Values estimated by a neural network for materials that may not exist

[ML-HSE06] K2TeO2 (space group Immm, orthorhombic): high-frequency relative permittivity = 3.22
[ML-HSE06 + SOC] CdS0.125Se0.5625Te0.3125/InAlP (In content 62.5%) heterojunction, pseudomorphic on Hg0.3125Mg0.6875S(001) (remark: this method failed a lab check): ΔEc (second layer relative to the first layer) = 0.86 eV
[ML-BEEF-vdW, on RPBE's structures] RuCuSb6 (space group C2/m), (001) surface: CO adsorption energy (BEEF-vdW) = -1.02 eV
[ML-r²SCAN] (2-41)-oriented ScVAg4Se6 surface (space group P-1, triclinic): VBM depth below vacuum = 5.62 eV
[ML-r²SCAN] a-SiO2/a-HfO2 (oxide layer: 75% Be + 25% Sn) (remark: a learned potential made the glass; this method failed a lab check; the HfO2 is largely crystalline): threshold voltage shift ΔVth = 0.064 V
[ML-HSE06] AgBr2F8 (space group C2/c): estimated bandgap = 2.37 eV
[ML-r²SCAN] (100)-oriented GeRu2O6 surface (space group P-42_1m, tetragonal): surface energy per unit area = 1.49 J m⁻²
[ML-r2SCAN+U] cesium nickel trichloride (space group P6_3cm, hexagonal): shear modulus = 8.7 GPa
[ML-HSE06] ordered Zr1.5Ti1.5Tl4Te4Se4 (space group P4_132, cubic): estimated bandgap = 1.63 eV
[ML-r2SCAN+rVV10] zirconium(0001) grown on zinc silicate (21-31) (remark: this method failed a lab check): work of separation per unit area = 2.89 J m⁻²
[an ML model of the study of a defect (r2SCAN, against HSE06's band edges)] Ba3Lu2O6 (space group I4/mmm), interstitial Zn (remark: further charges may be stable): mid-gap defect formation energy in the most favourable chemical-potential limit = 0.54 eV
[ML-r2SCAN with HSE06 band edges] yttrium antimonide–aluminum nitride (10-10) interface (remark: this method failed a lab check): n-type barrier height = 2.46 eV
[ML-r2SCAN+rVV10] CsSmSe2 (space group P6_3/mmc, hexagonal): CBM effective mass = 0.50 m_0
[ML-r²SCAN] Cs3Tl3SiSO8 (space group P2_1, monoclinic), at a temperature of 300 K: phonon thermal conductivity of the isotopically pure crystal = 0.42 W/m-K
[ML-HSE06] Ba3Ce2PaN6 (space group C2/m, monoclinic): estimated bandgap = 0.00 eV
[ML-HSE06 + SOC] In0.6875Ga0.3125As0.875Sb0.125/In0.9375Al0.0625As on InP(001) (remark: this method failed a lab check): ΔEc (second layer relative to the first layer) = 0.01 eV
[ML-r²SCAN] a-Se-Pb-Ge (18 at.% Pb and 9 at.% Ge, balance Se) (remark: a learned potential made the glass): εs = 16.5
[ML-r2SCAN+rVV10] C18H16Cl2As4Pd (space group P-1, triclinic): hole effective mass mp* = 9.4 m_0
[ML-r2SCAN+U] Co3MnO8 (space group R-3m, rhombohedral), at a temperature of 300 K: phonon thermal conductivity of the isotopically pure crystal = 95 W/m-K
[ML-r2SCAN+rVV10] lead selenide (100) grown on KTbS2(10-14) (remark: this method failed a lab check): work of separation per unit area = 0.65 J m⁻²
[ML-r²SCAN] (211)-oriented AgFe2Zn surface (space group Fm-3m, cubic): electron work function = 4.19 eV
[ML-r2SCAN+U] Nd2BaO4 (space group P42/ncm): shear modulus = 41.5 GPa
[ML-PBEsol] HoFe2SiP (space group Cm): electron-phonon resistivity at 300 K = 59 micro-ohm cm
[ML-r2SCAN with hybrid band edges] gallium arsenide covered by a-Ta0.6Lu0.4O2.1 (remark: a learned potential made the glass; this method failed a lab check): electron injection barrier = 1.59 eV
[ML-r2SCAN+rVV10] Na8SnSb4 (space group Fd-3m), neutral Sb vacancy, Sb-rich: formation enthalpy = 1.75 eV
[ML-r2SCAN+U and HSE06] Zr2SnO6 (space group C2/m, monoclinic): high-frequency relative permittivity = 4.16
[ML-HSE06] manganese metasilicate (space group C2/c, monoclinic), N_O (remark: further charges may be stable): E(0/+) - E_VBM = 0.36 eV
[ML-r²SCAN] Sc3Hf4NbC8 (space group Cc): formation enthalpy = -0.83 eV/atom
[ML-r²SCAN] Al2Fe4SnSb3 (space group P-4m2, tetragonal): formation enthalpy = 0.10 eV/atom
[ML-r2SCAN+rVV10] Fm-3m NaF(100) on Fm-3m ThO2(111) (remark: this method failed a lab check): work of separation per unit area = 0.49 J m⁻²
[ML-r²SCAN] ErFe4Ru9Si6 (space group P4_2/nmc, tetragonal): ωp = 2.02 eV
[ML-RPBE] Mg5PdGa4 (space group P4/mmm), (104) surface: C adsorption energy (RPBE) = 3.38 eV